- orthorhombic RbPaMoO6 (No. 74): ML-r²SCAN predicted band gap 2.1 eV